Rough figures, taken from calculations and perturbed at random

Formula, Space group, Case, Theory, Remark, Result
wurtzite AlN, -, Hf substituting for Al next to Zn at an Al site, approximate HSE06, -, binding energy (positive if they attract) (between neutral defects) 4.88 eV
wurtzite GaN, -, As on N's site next to Be on Ga's site, approximate HSE06, As_N–Be_Ga can rearrange into a lower defect, transition level below conduction band (+2/+1) 3.33 eV
4H-SiC, P63mc, substitutional C on the Si sublattice paired with N substituting for C, approximate HSE06, -, pair binding energy at total charge 0 1.33 eV
rutile TiO2, P42/mnm, nearest-neighbour pair of Al on the Ti sublattice and a single F atom replacing O, approximate HSE06, sensitive to the host's soft mode, binding energy (positive if they attract) (Fermi level at mid-gap) 0.13 eV
monoclinic HfO2, -, one Ti atom in place of a host Hf atom with the N_i defect as its nearest neighbour, approximate HSE06, Ti_Hf–N_i can rearrange into a lower defect, energy of the +3/+2 transition above the valence band top 1.15 eV
bixbyite In2O3, -, Ga_In-Zr_In complex, approximate HSE06, -, binding energy (positive if they attract) (between neutral defects) 0.35 eV
α-Al2O3, R-3c, nearest-neighbor pair of Hf substituting for Al and Cl replacing an O atom, approximate HSE06, Cl_O–Hf_Al(0) has rearranged away from the named sites; the host may rearrange around Cl_O–Hf_Al(0); the host may rearrange around Cl_O–Hf_Al(-2), ε(0/-2) − E_V 7.76 eV
monoclinic ZrO2, P21/c, V_O vacancy, approximate HSE06, -, 0/-1 thermodynamic level (from VBM) 4.55 eV